# Predictions of a model fitted to DFT for known or invented materials (not first-principles results)

Calculations on Te24H24MnN6O10 [P-1] with ML-r2SCAN+rVV10 yield an enthalpy of formation of -0.39 eV atom⁻¹.